{"formula": "FeSbTcTi (100) surface", "sg": "F-43m, No. 216", "xc": "ML-DFT (r2SCAN)", "surface energy σ [J/m^2]": 2.29}
{"formula": "Ba2PdIrO6", "sg": "I4/m", "case": "(321) surface", "xc": "ML-DFT (r2SCAN)", "surface energy σ [J/m^2]": 0.88}
{"formula": "Bi6O27Ru8Zn2 (113) surface", "sg": "P4/mmm, No. 123", "xc": "ML-DFT (r2SCAN)", "surface energy σ [J/m^2]": 1.11}
{"formula": "Gd11Mg2Ga11Bi6O48", "sg": "P-1", "case": "(11-1) surface", "xc": "ML-DFT (r2SCAN)", "surface energy σ [J/m^2]": 1.07}